Surrogate-model predictions

Fm-3m Cu(110) on I4/mmm Sr4P2O(001)
functional: surrogate r2SCAN+rVV10
remark: this method failed a lab check: work of separation
ideal work of separation: 1.5 J/m^2

tetragonal CuAlS2 (110) covered by orthorhombic Sr2SnS4 (100)
functional: surrogate r2SCAN+rVV10
ideal work of separation: 0.8 J/m^2

P63/mmc Zr2InN(0001) on P-6m2 TaN(10-10)
functional: surrogate r2SCAN+rVV10
ideal work of separation: 4.2 J/m^2

P-3m1 Sm2O2S(01-11) on P63/mmc GaSe(0001)
functional: surrogate r2SCAN+rVV10
ideal work of separation: 0.3 J/m^2

hexagonal SrAgP (10-12) covered by cubic PbSe (111)
functional: surrogate r2SCAN+rVV10
ideal work of separation: 0.7 J/m^2

monoclinic ScTaO4 (010) covered by B2 TmTl (110)
functional: surrogate r2SCAN+rVV10
remark: this method failed a lab check: work of separation
ideal work of separation: 1.6 J/m^2

β-DyH2 (111) covered by orthorhombic BaPd (010)
functional: surrogate r2SCAN+rVV10
ideal work of separation: 0.8 J/m^2

Pm-3m Ti3InN(111) on Fm-3m Cu(111)
functional: surrogate r2SCAN+rVV10
ideal work of separation: 3.4 J/m^2